Formula	Symmetry	System	Theory	Remark	Result
CdS₀.₇₅Te₀.₂₅/GaSb, (001) orientation, at the in-plane lattice constant of GaAs	-	-	ML-HSE06 + SOC	this method failed a lab check	electron barrier from the first layer into the second 0.65 eV
Cd2As3P	C2	at 300 K	ML-r2SCAN+rVV10	-	isotopically pure lattice thermal conductivity 3.2 W/(m K)
triclinic Al₃Sn₄Te₁₀Ru₂Au₃	P1̄, no. 2	-	ML-r2SCAN+rVV10	-	mean lattice thermal conductivity with one isotope of each element at 300 K by the Boltzmann equation in r2SCAN 0.78 W/(m K)
tetragonal Sc₂₁Ta₃Co₄B₂₈	P4/mmm, no. 123	-	ML-r2SCAN+rVV10	-	shear modulus 129 GPa
(021)-oriented orthorhombic lead sesquioxide surface	Pmn2₁, no. 31	-	ML-r2SCAN+U	-	ionization potential 5.94 eV
ZnTi2O4	I41/a	-	ML-hybrid DFT (HSE06)	-	predicted band gap 1.90 eV
La₂PSe₂ in bilayer form	-	-	ML-r2SCAN+rVV10	this method failed a lab check	work of separation 0.307 J/m²
P-6m2 InSe(0001) on R-3m CuRhO2(01-12)	-	-	ML-r2SCAN+rVV10	this method failed a lab check	work of separation 0.52 J/m²